crystal  space group  theory  ionization potential [eV]
tetragonal Ca2SnON2 (116)  #119  ML-r2SCAN  3.71
rhombohedral Li4CaBi2 (11-23)  #166  ML-r2SCAN  3.56